formula; space group; method; VB1–VB2 splitting [eV]
YSb3O9; P63/mmc; ML-r2SCAN; 0.00